Formula  Space group  Theory  Debye-averaged speed of sound [km/s]
PbS2 (lead(IV) sulfide)  Pa-3  ML-r2SCAN  1.4
Ba(PF6)2 (barium hexafluorophosphate)  P-1  ML-r2SCAN+U+rVV10  2.0
W3Ni  Immm  ML-r2SCAN  3.0
CaLa2Ni8Pt  R-3m  ML-r2SCAN  2.6
CaScRhGa  P4mm  ML-r2SCAN  2.8
Li2Y  Cmcm  ML-r2SCAN  2.7
Zr3Ru2Pt  P4/mmm  ML-r2SCAN  2.6
BaIn4Se7  Pc  ML-r2SCAN+rVV10  1.6